{"compound": "Ga3AlP4", "space_group": "P-43m", "system": "Fe on Ga's site, in the growth that favours it most", "method": "ML-r2SCAN with HSE06 band edges", "remark": "further charges may be stable", "formation energy with Fermi level at valence band top (charge +2) [eV]": 2.14}
{"compound": "TiSnWO7", "space_group": "C2", "system": "S substituting for O, in the growth that favours it most", "method": "ML-r2SCAN with HSE06 band edges", "remark": "further charges may be stable", "formation energy with Fermi level at valence band top (charge +2) [eV]": -1.59}
{"compound": "grossular (Ca3Al2Si3O12)", "system": "N substituting for O, in the growth that favours it most", "method": "ML-r2SCAN with HSE06 band edges", "remark": "further charges may be stable", "formation energy with Fermi level at valence band top (charge +2) [eV]": -0.41}
{"compound": "Ni2Hf3O8", "space_group": "P6_3mc", "system": "Ni vacancy, in the growth that favours it most", "method": "ML-r2SCAN with HSE06 band edges", "remark": "further charges may be stable", "formation energy with Fermi level at valence band top (charge +2) [eV]": 1.69}
{"compound": "titanite-type CaAlTaO5", "system": "Al vacancy, in the growth that favours it most", "method": "ML-r2SCAN with HSE06 band edges", "remark": "further charges may be stable", "formation energy with Fermi level at valence band top (charge +2) [eV]": 1.64}
{"compound": "gallium arsenide (GaAs)", "space_group": "F-43m", "system": "Ga antisite on the As site, in the growth that favours it most", "method": "ML-r2SCAN+rVV10 with HSE06 band edges", "remark": "further charges may be stable", "formation energy with Fermi level at valence band top (charge +2) [eV]": 1.98}
{"compound": "Ag2GaAlTe4", "space_group": "I-4", "system": "V on Ga's site, in the growth that favours it most", "method": "ML-r2SCAN+rVV10 with HSE06 band edges", "remark": "further charges may be stable", "formation energy with Fermi level at valence band top (charge +2) [eV]": 1.33}
{"compound": "Zn3BeSe4", "space_group": "I-42m", "system": "Se on Zn's site, in the growth that favours it most", "method": "ML-r2SCAN with HSE06 band edges", "remark": "further charges may be stable", "formation energy with Fermi level at valence band top (charge +2) [eV]": 0.92}